README: all listed values are machine-learned estimates of what the stated method would give and should not be cited as calculations or measurements. Some random noise has been added.

Applied to an overlayer of Pt (111) on rutile-structured GeO2 (110) with S at 7.0 atoms per nm² at the buried interface (remark: this method failed a lab check: a work of adhesion's change between two substrates), ML-r²SCAN+rVV10 gives the relaxed interfacial work of separation as about 0.52 J m⁻².
In this work, the best-site segregation energy for an interface between Yb3Ge5 (AlB2 type with ordered vacancies) and Si (111) containing an extra Mn atom between lattice sites (remark: an idealized interface) at the ML-r²SCAN level is about -0.75 eV.
This section concerns a C–Cr defect pair (Cᵢ–Cr_Ge) in zinc blende Si₀.₅Ge₀.₅ (F4̄3m, alloy with ordered site occupancy), whose binding energy (positive if they attract) (between neutral defects) in ML-HSE is about 2.4 eV.
Question: For the phosphorus–palladium complex (P_{O}–Pd_{i}) in anatase TiO2 (I41/amd), what is the E_bind for neutral pair from neutral constituents (positive = bound) in ML-HSE? Answer: 2.84 eV.
The ML-HSE prediction for the stepwise interstitial binding energy of a vacancy with three Ge on neighbouring lattice sites in diamond cubic Si (Fd-3m) after capturing interstitial vanadium (remark: all defects neutral) is 3.1 eV.
What does ML-HSE give for the binding energy for neutral pair from neutral constituents (positive means attraction) of the Au_i-Fe_i complex in zinc-blende aluminum arsenide? 1.0 eV.
The ML-r²SCAN relaxed work of separation for the Cr (110)/TiSi-terminated Ti5Si3 (10-11) interface with O at a dose of 9.0e14 cm^-2 (remark: not checked against measurements) is about 2.71 J m⁻².
For an extra Cl atom on the monolayer directly beside W at a site normally held by Te in 1L MoTe2, we find the ML-HSE neutral-state binding energy to be 3.17 eV.
